At the ML-r2SCAN shifted to the HSE06 gap level, AuTaO4 (P2/c) shows an optical birefringence (λ → ∞) of 0.3.

According to ML-r2SCAN, Ti9Ta5Ca6Si2N16 (P3m1) has a density of states at the Fermi energy of 0.27 per eV per atom.